These calculated values have been blurred a little, so none is exact

1. beta-gallium oxide in C2/m, defect pair of a Be substitutional on Ga and an In substitutional on Ga: approximate HSE06 hybrid DFT pair binding energy for Be_{Ga}¹⁻ + In_{Ga}⁰ ⇌ (Be_{Ga}-In_{Ga})¹⁻ (positive means attraction) 0.12 eV
2. HfZrO4 (HZO) in Pc, defect pair of a Ga substitutional on Hf and an Y substitutional on Zr, compositionally ordered alloy: approximate HSE06 hybrid DFT pair binding energy for Ga_{Hf}⁰ + Y_{Zr}⁰ ⇌ (Ga_{Hf}-Y_{Zr})⁰ (positive means attraction) 1.4 eV
3. molybdenite (molybdenum disulfide) in P6_3/mmc, sulfur divacancy: approximate HSE06 hybrid DFT (remark: v_S–v_S(-3) has its parts in two layers) pair binding energy for E_F at the CBM (positive means attraction) 0.06 eV
4. monoclinic hafnium oxide in P2_1/c, defect pair of a F substitutional on O and a vacant O site: approximate HSE06 hybrid DFT pair binding energy for F_{O}¹⁺ + Va_{O}²⁺ ⇌ (F_{O}-Va_{O})³⁺ (positive means attraction) -0.35 eV
5. h-boron nitride in P6_3/mmc, defect pair of a Si substitutional on B and a Si substitutional on B: approximate HSE06 hybrid DFT pair binding energy for Si_{B}¹⁺ + Si_{B}¹⁺ ⇌ (Si_{B}-Si_{B})²⁺ (positive means attraction) -0.75 eV
6. Si2N2O in Cmc21, B on Si's site next to C on N's site: approximate HSE06 hybrid DFT (remark: B_Si–C_N can rearrange into a lower defect) pair binding energy for B_{Si}¹⁻ + C_{N}⁰ ⇌ (B_{Si}-C_{N})¹⁻ (positive means attraction) 0.23 eV
7. rutile tin dioxide, defect pair of an Al substitutional on Sn and a Zn substitutional on Sn: approximate HSE06 hybrid DFT pair binding energy for Al_{Sn}¹⁻ + Zn_{Sn}¹⁻ ⇌ (Al_{Sn}-Zn_{Sn})²⁻ (positive means attraction) -0.03 eV
8. AlAs (aluminum arsenide), defect pair of a C substitutional on As and an O substitutional on As: approximate HSE06 hybrid DFT pair binding energy for E_F at the VBM (positive means attraction) 0.24 eV
9. wurtzite AlN in P63mc, Be on Al's site next to Mg on Al's site: approximate HSE06 hybrid DFT pair binding energy for Be_{Al}⁰ + Mg_{Al}⁰ + h⁺ ⇌ (Be_{Al}-Mg_{Al})¹⁺ (positive means attraction) 0.25 eV
10. diamond cubic Si in Fd-3m, Au on Si's site next to Sb on Si's site: approximate HSE06 hybrid DFT pair binding energy for E_F at midgap (positive means attraction) 0.26 eV
11. 3C-silicon carbide, defect pair of antisite C on the Si sublattice and a N substitutional on C: approximate HSE06 hybrid DFT pair binding energy for C_{Si}⁰ + N_{C}¹⁺ ⇌ (C_{Si}-N_{C})¹⁺ (positive means attraction) -0.28 eV
12. α-Al2O3 in R-3c, N on O's site next to N on O's site: approximate HSE06 hybrid DFT pair binding energy for E_F at midgap (positive means attraction) -0.21 eV